Task: estimate the ML-HSE06 result for Y₂TeSe₂ (space group No. 71).
Answer: predicted band gap 2.1 eV

Q: What does ML-r2SCAN give for the (011) surface of ZnPt₂Pd₂ (space group No. 71)?
A: The work function is 5.0 eV.

Q: What does ML-r2SCAN+rVV10 give for K₃FrH₄ (space group No. 139)?
A: The predicted band gap is 2.9 eV.

Task: estimate the ML-r2SCAN result for the (112̄0) surface of Al₃Sc₁₂HfY (space group No. 160).
Answer: work function 3.2 eV